Surrogate-model predictions

compound	symmetry	case	theory	remark	+3/+1 ionization level above the VBM [eV]
HfO2	Pca21	I on O's site next to Ti on Hf's site	estimated HSE06	shallow levels aren't counted	1.1